Estimated by a model fitted to DFT

Compound & Theory & Remark & Ideal work of separation [J/m2] \\
\hline
Pnma PdGe(111) on P-4m2 Si3Ge(210) [diamond structure (310)] & ML-estimated r²SCAN+rVV10 & this method failed a lab check: work of separation & 2.14 \\
P6/mmm LaCu2(10-11) on Im-3m Ta(100) & ML-estimated r²SCAN+rVV10 & - & 2.89 \\
BaNbO3(100) (Pm-3m)/PtGe2(101) (Pnnm) interface & ML-estimated r²SCAN+rVV10 & - & 1.56 \\
Cd(10-11) (P6_3/mmc)/AgAlO2(10-10) (P6_3/mmc) interface & ML-estimated r²SCAN+rVV10 & this method failed a lab check: work of separation & 0.89 \\
TbVO4(100) (I4_1/amd)/BaTiF6(11-20) (R-3m) interface & ML-estimated r²SCAN+rVV10 & - & 0.51 \\
YbIn(100) (Pm-3m)/Cs2PbCl6(100) (Fm-3m) interface & ML-estimated r²SCAN+rVV10 & this method failed a lab check: work of separation & 2.22 \\
Ni2B(101) (I4/mcm)/Ti2InN(0001) (P6_3/mmc) interface & ML-estimated r²SCAN+rVV10 & - & 5.11 \\
Fm-3m Pb(111) on F-43m InP(110) & ML-estimated r²SCAN+rVV10 & this method failed a lab check: work of separation & 0.73 \\
Cd(0001) (P6_3/mmc)/BiCuS2(001) (Pnma) interface & ML-estimated r²SCAN+rVV10 & this method failed a lab check: work of separation & 0.57 \\
HfSiS(001) (P4/nmm)/Y2C3(100) (I-43d) interface & ML-estimated r²SCAN+rVV10 & - & 1.37 \\
F-43m CuI(110) on Pm-3m SrZrO3(100) & ML-estimated r²SCAN+rVV10 & - & 0.62 \\
PbSe(100) (Fm-3m)/Mg2Ge(110) (Fm-3m) interface & ML-estimated r²SCAN+rVV10 & - & 1.15 \\
Ti6O(10-10) (P-31c)/Ti3O(10-10) (P-31c) interface & ML-estimated r²SCAN+rVV10 & - & 4.94 \\
Na4OI2(001) (I4/mmm)/As2SO6(001) (P2_12_12) interface & ML-estimated r²SCAN+rVV10 & - & 0.26 \\
P4/mmm FePt(001) on Fm-3m YSb(100) & ML-estimated r²SCAN+rVV10 & - & 2.74 \\
HoTl(110) (Pm-3m)/Lu2WO6(100) (P2/c) interface & ML-estimated r²SCAN+rVV10 & this method failed a lab check: work of separation & 1.96 \\